melilite-type dibarium magnesium disilicate, Li substitutional on Mg, in the growth regime where the defect forms most readily by ML-r2SCAN with HSE06 band edges (remark: further charges may be stable) → formation energy with Fermi level in mid gap 0.16 eV
AlAg₉As₂S₁₁ (P1̄), Li substitutional on Ag, in the growth regime where the defect forms most readily by ML-r2SCAN with HSE06 band edges (remark: further charges may be stable) → formation energy with Fermi level in mid gap 0.06 eV
zinc orthosilicate (Pbca), Mg interstitial defect by an ML model of the study of a defect (r2SCAN, against HSE06's band edges) (remark: further charges may be stable) → defect's formation energy in mid-gap, under the growth that favours it 0.68 eV
ordered CaSn₀.₅Ge₀.₅SiO₅ (P1̄), Al substitutional on Si by an ML model of the study of a defect (r2SCAN, against HSE06's band edges) (remark: further charges may be stable) → defect's formation energy in mid-gap, under the growth that favours it 0.67 eV
KCuGeP₆ (P3m1), P vacancy, in the growth regime where the defect forms most readily by ML-r2SCAN with HSE06 band edges (remark: further charges may be stable) → formation energy with Fermi level in mid gap 1.49 eV
Ba3In3As5 (R-3c), interstitial In, in the growth that favours it most by ML-r2SCAN+rVV10 with HSE06 band edges (remark: further charges may be stable) → formation energy with Fermi level in mid gap 1.30 eV
AgCdInSe₃ (Cm), antisite Cd on the In sublattice, in the growth regime where the defect forms most readily by ML-r2SCAN+rVV10 with HSE06 band edges (remark: further charges may be stable) → formation energy with Fermi level in mid gap 0.31 eV
Ti14BeGe2O33 (P21/c), interstitial O, in the growth that favours it most by ML-r2SCAN with HSE06 band edges (remark: further charges may be stable) → formation energy with Fermi level in mid gap 2.85 eV
Ra2ZrSe4 (I4/mmm), interstitial Zr, in the growth that favours it most by ML-r2SCAN+rVV10 with HSE06 band edges (remark: further charges may be stable) → formation energy with Fermi level in mid gap -1.14 eV
barium molybdate(VI) (I4₁/a), Cl substitutional on O, in the growth regime where the defect forms most readily by ML-r2SCAN with HSE06 band edges (remark: further charges may be stable) → formation energy with Fermi level in mid gap 1.11 eV
RbDySe₂ (R3̄m), native Rb interstitial, in the growth regime where the defect forms most readily by ML-r2SCAN+rVV10 with HSE06 band edges (remark: further charges may be stable) → formation energy with Fermi level in mid gap 1.64 eV
Cs₂SrAs₂O₇ (C2/c), Se substitutional on As, in the growth regime where the defect forms most readily by ML-r2SCAN with HSE06 band edges (remark: further charges may be stable) → formation energy with Fermi level in mid gap 0.94 eV
BaHfSi₃O₉ (P6̄c2), O vacancy, in the growth regime where the defect forms most readily by ML-r2SCAN with HSE06 band edges (remark: further charges may be stable) → formation energy with Fermi level in mid gap 1.24 eV
SrY₂S₄ (Cmcm), La substitutional on Sr, in the growth regime where the defect forms most readily by ML-r2SCAN+rVV10 with HSE06 band edges (remark: further charges may be stable) → formation energy with Fermi level in mid gap -1.29 eV
Sr5Sn2P6 (Pbam), La on Sr's site by an ML model of the study of a defect (r2SCAN, against HSE06's band edges) (remark: further charges may be stable) → defect's formation energy in mid-gap, under the growth that favours it 0.12 eV
BaSi₇N₁₀ (Pc), O substitutional on N, in the growth regime where the defect forms most readily by ML-r2SCAN with HSE06 band edges (remark: further charges may be stable) → formation energy with Fermi level in mid gap 0.44 eV
ordered Mg₀.₅Zn₀.₅Se (P4̄m2), Ag substitutional on Mg by an ML model of the study of a defect (r2SCAN+rVV10, against HSE06's band edges, with one trapped carrier's self-interaction removed) (remark: further charges may be stable) → defect's formation energy in mid-gap, under the growth that favours it 0.38 eV
Ba2Mg3ZnP4 (I4/mmm), P on Mg's site, in the growth that favours it most by ML-r2SCAN with HSE06 band edges (remark: further charges may be stable) → formation energy with Fermi level in mid gap 1.62 eV
BaBi₂B₄O₁₀ (P2₁/c), Ba vacancy, in the growth regime where the defect forms most readily by ML-r2SCAN with HSE06 band edges (remark: further charges may be stable) → formation energy with Fermi level in mid gap 1.04 eV
Al₂Si₂Se₇ (C2), Cd interstitial defect by an ML model of the study of a defect (r2SCAN+rVV10, against HSE06's band edges) (remark: further charges may be stable) → defect's formation energy in mid-gap, under the growth that favours it 1.83 eV
Al2SbAs (P-4m2), Sb on As's site, in the growth that favours it most by ML-r2SCAN+rVV10 with HSE06 band edges (remark: further charges may be stable) → formation energy with Fermi level in mid gap -0.04 eV
Al₃Ga₈Ge₂₄Sb₆As₅ (R3m), Nb substitutional on Al, in the growth regime where the defect forms most readily by ML-r2SCAN with HSE06 band edges (remark: further charges may be stable) → formation energy with Fermi level in mid gap 2.39 eV
LaFeO3 (R-3c), Gd on La's site, in the growth that favours it most by ML-r2SCAN with HSE06 band edges (remark: further charges may be stable) → formation energy with Fermi level in mid gap 0.11 eV
Cd2SiS4 (I-42m), Ge on S's site by an ML model of the study of a defect (r2SCAN+rVV10, against HSE06's band edges) (remark: further charges may be stable) → defect's formation energy in mid-gap, under the growth that favours it 2.26 eV
RbSbS2 (P-1), O on Sb's site, in the growth that favours it most by ML-r2SCAN+rVV10 with HSE06 band edges (remark: further charges may be stable) → formation energy with Fermi level in mid gap 1.20 eV
calcium monoaluminate (P2₁/m), Sc substitutional on Ca, in the growth regime where the defect forms most readily by ML-r2SCAN with HSE06 band edges (remark: further charges may be stable) → formation energy with Fermi level in mid gap 0.27 eV
NiTeO3 (Pnma), Te on Ni's site, in the growth that favours it most by ML-r2SCAN with HSE06 band edges (remark: further charges may be stable) → formation energy with Fermi level in mid gap 3.11 eV
cobalt phosphoselenide (Pca2₁), P vacancy, in the growth regime where the defect forms most readily by ML-r2SCAN with HSE06 band edges (remark: further charges may be stable) → formation energy with Fermi level in mid gap 1.96 eV
NaBa₂B₁₇C (Cm), Nd substitutional on Na, in the growth regime where the defect forms most readily by ML-r2SCAN with HSE06 band edges (remark: further charges may be stable) → formation energy with Fermi level in mid gap 1.23 eV
ordered Sn₀.₅Ge₀.₅Se₀.₁₂₅S₀.₈₇₅ (P4̄), antisite S on the Sn sublattice, in the growth regime where the defect forms most readily by ML-r2SCAN with HSE06 band edges (remark: further charges may be stable) → formation energy with Fermi level in mid gap 1.73 eV
MgO (P63mc), Al on Mg's site, in the growth that favours it most by ML-r2SCAN with HSE06 band edges (remark: further charges may be stable) → formation energy with Fermi level in mid gap -1.45 eV
Cd₄ZnBe₃S₈ (P1), In substitutional on Cd by an ML model of the study of a defect (r2SCAN+rVV10, against HSE06's band edges, with one trapped carrier's self-interaction removed) (remark: further charges may be stable) → defect's formation energy in mid-gap, under the growth that favours it -0.04 eV